- AlCa on amorphous SiO2: ML-r2SCAN meta-GGA (remark: a learned potential made the glass) unrelaxed work of separation 2.19 J/m²
- a-HfSiO4–crystalline Ti3AlN4 interface, interfacial oxygen 4.5 nm⁻²: ML-r2SCAN meta-GGA (remark: a learned potential made the glass) unrelaxed work of separation 3.42 J/m²
- Co3Pb on amorphous Al2O3 with 7 O/nm² between them: ML-r2SCAN meta-GGA (remark: a learned potential made the glass) unrelaxed work of separation 1.60 J/m²
- a-HfO2–Tl3Ni interface, interfacial oxygen 7 nm⁻²: ML-r2SCAN meta-GGA (remark: a learned potential made the glass) unrelaxed work of separation 2.25 J/m²